Machine-learning estimates, not calculations

We ran estimated r2SCAN+rVV10 on orthorhombic As2SO6(001)/orthorhombic BeSiN2(100) and found that its work of separation per unit area is 1.19 J m⁻².
When δ-NbN(100)/trigonal SiTe2(01-11) is calculated with estimated r2SCAN+rVV10, the work of separation per unit area is 1.49 J m⁻².
When orthorhombic Pd3Te2(010)/CsCl-type TlCl(100) is calculated with estimated r2SCAN+rVV10 (remark: this method failed a lab check: work of separation), the work of separation per unit area is 0.69 J m⁻².
We ran estimated r2SCAN+rVV10 on hexagonal PtSb(10-11)/orthorhombic Nb3B4(001) and found that its work of separation per unit area is 3.75 J m⁻².